Machine-learning estimates, not calculations

diamond cubic Si (Fd$\bar{3}$m, #227), complex formed by substitutional B and interstitial Be
functional: ML-estimated HSE06 hybrid DFT
remark: shallow levels aren't counted
acceptor ionization energy (0/-): 0.96 eV

alpha-Al$_{2}$O$_{3}$ (R$\bar{3}$c, #167), complex formed by a Na substitutional on Al and an Y substitutional on Al
functional: ML-estimated HSE06 hybrid DFT
remark: shallow levels aren't counted
acceptor ionization energy (0/-): 1.31 eV

HfZrO$_{4}$ (hafnium zirconium oxide) (Pc, #7), complex formed by a Ti substitutional on Hf and interstitial F, an ordered alloy
functional: ML-estimated HSE06 hybrid DFT
remark: shallow levels aren't counted
acceptor ionization energy (0/-): 1.25 eV

Si2N2O (Cmc21), S on N's site next to interstitial Li
functional: estimated HSE06 hybrid DFT
remark: shallow levels aren't counted
transition level (0/2-) above E$_{v}$: 6.12 eV

wurtzite AlN (P6$_{3}$mc, #186), complex formed by a B substitutional on Al and a Fe substitutional on Al
functional: ML-estimated HSE06 hybrid DFT
remark: shallow levels aren't counted
acceptor ionization energy (0/-): 3.3 eV

4H-SiC (P6$_{3}$mc, #186), complex formed by a Ca substitutional on Si and interstitial H
functional: estimated HSE06 hybrid DFT
remark: shallow levels aren't counted
acceptor ionization energy (0/-): 0.92 eV

α-quartz GeO2 (P3121), B on Ge's site next to F on O's site
functional: ML-estimated HSE06 hybrid DFT
remark: shallow levels aren't counted
donor level (+/0) above E$_{v}$: 0.45 eV

InGaZnO$_{4}$ (indium gallium zinc oxide) (P2/m, #10), complex formed by a Sr substitutional on Ga and a W substitutional on Ga, an ordered alloy
functional: estimated HSE06 hybrid DFT
remark: shallow levels aren't counted
donor level (+/0) above E$_{v}$: 2.95 eV

α-quartz SiO$_{2}$, complex formed by a P substitutional on Si and a Se substitutional on O
functional: ML-estimated HSE06 hybrid DFT
remark: shallow levels aren't counted
double donor level (2+/+) above E$_{v}$: 0.11 eV

monoclinic HfO2 (P21/c), I on O's site next to Ta on Hf's site
functional: ML-predicted HSE06 hybrid DFT
remark: shallow levels aren't counted
acceptor ionization energy (0/-): 5.13 eV

hexagonal BN, complex formed by a Hf substitutional on B and a Sn substitutional on B
functional: ML-HSE06 hybrid DFT
remark: shallow levels aren't counted
acceptor ionization energy (0/-): 4.59 eV

bromellite (BeO), complex formed by an As substitutional on Be and a Ga substitutional on Be
functional: surrogate HSE06 hybrid DFT
remark: shallow levels aren't counted
transition level (4+/3+) above E$_{v}$: 1.62 eV

tetragonal SrTiO3 (I4/mcm), Na on Ti's site next to W on Ti's site
functional: ML-HSE06 hybrid DFT
remark: shallow levels aren't counted
transition level (+/-) above E$_{v}$: 0.97 eV

c-BAs, complex formed by a Cl substitutional on As and a Si substitutional on B
functional: ML-HSE06 hybrid DFT
remark: shallow levels aren't counted
donor level (+/0) above E$_{v}$: 1.61 eV

ZrSiO4 (I41/amd), Ba on Si's site next to S on O's site
functional: ML-predicted HSE06 hybrid DFT
remark: shallow levels aren't counted
transition level (2+/0) above E$_{v}$: 2.29 eV

sphalerite ZnSe, complex formed by a Ga substitutional on Zn and interstitial Li
functional: ML-estimated HSE06 hybrid DFT
remark: shallow levels aren't counted
transition level (2+/0) above E$_{v}$: 1.92 eV

wurtzite GaN, complex formed by a Sn substitutional on Ga and interstitial Cl
functional: ML-estimated HSE06 hybrid DFT
remark: shallow levels aren't counted
donor level (+/0) above E$_{v}$: 1.95 eV

monoclinic ZrO$_{2}$, complex formed by a C substitutional on Zr and a Ga substitutional on Zr
functional: ML-HSE06 hybrid DFT
remark: shallow levels aren't counted
transition level (3-/5-) above E$_{v}$: 4.93 eV

beta-Ga$_{2}$O$_{3}$ (C2/m, #12), complex formed by an As substitutional on O and a B substitutional on Ga
functional: ML-estimated HSE06 hybrid DFT
remark: shallow levels aren't counted
transition level (6+/5+) above E$_{v}$: 0.29 eV

anatase TiO2 (I41/amd), Mn on Ti's site next to Y on Ti's site
functional: ML-HSE06 hybrid DFT
remark: shallow levels aren't counted
acceptor ionization energy (0/-): 1.38 eV

rhombohedral perovskite AlLaO$_{3}$, complex formed by a Si substitutional on La and a Zn substitutional on La
functional: estimated HSE06 hybrid DFT
remark: shallow levels aren't counted
double donor level (2+/+) above E$_{v}$: 0.44 eV

cubic diamond (C), complex formed by substitutional Au and substitutional S
functional: ML-HSE06 hybrid DFT
remark: shallow levels aren't counted
acceptor ionization energy (0/-): 2.93 eV

zircon-type HfSiO$_{4}$, complex formed by an In substitutional on Hf and an O antisite on the Si site
functional: ML-HSE06 hybrid DFT
remark: shallow levels aren't counted
transition level (3-/4-) above E$_{v}$: 5.97 eV

2H-WSe2 (P63/mmc), Li on W's site next to interstitial Mn
functional: estimated HSE06 hybrid DFT
remark: shallow levels aren't counted
donor level (+/0) above E$_{v}$: 0.24 eV